Surrogate-model predictions

estimated HSE06 hybrid DFT run on cubic diamond (C), O–Li complex (O_C–Li_i) (remark: shallow levels aren't counted) finished: transition level below conduction band (+1/0) = 3.17 eV
estimated HSE06 hybrid DFT run on hexagonal La2O3, Mo–S complex (Mo_La–S_O) (remark: shallow levels aren't counted) finished: transition level above valence band (+5/+3) = 1.56 eV